# ML estimates for materials that may not exist

compound; space group; case; theory; work function Φ [eV]
AlPt2Ba2(11-3) surface; C2/c; -; ML-r²SCAN; 2.54
NiTh2P2(21-30) surface; P6_3/mmc; -; ML-r2SCAN+rVV10; 3.26
Mo3Si4(110) surface; I4/mmm; -; ML-r²SCAN; 4.27
SbGe2(0001) surface; P6_222; -; ML-r²SCAN; 4.49
KAg3Au2; P6/mmm; (11-21) surface; ML-r²SCAN; 3.67
Al5PdCo4(101) surface; P4/mmm; -; ML-r²SCAN; 4.38
CsSrC2O6(20-1) surface; C2/c; -; ML-r²SCAN; 5.83
Ag4SbAc5(001) surface; I4/m; -; ML-r²SCAN; 2.96
VNb3Mn12Ti6Zr2(301) surface; P4/mbm; -; ML-r²SCAN; 3.82
PbZn5La2(010) surface; Cmcm; -; ML-r²SCAN; 3.70
IrMo3Al3Mn(001) surface; P4/n; -; ML-GGA-PBEsol; 4.21
BiSnW8(001) surface; I4mm; -; ML-RPBE; 3.85
Ir2PdNb(100) surface; P4/mmm; -; ML-r²SCAN; 4.58
ScCuGa2; Cmme; (100) surface; ML-r2SCAN+rVV10; 4.32
Th3Ga2C; Cmmm; (100) surface; ML-r²SCAN; 3.14
BeSi2(131) surface; Ccce; -; ML-r²SCAN; 4.68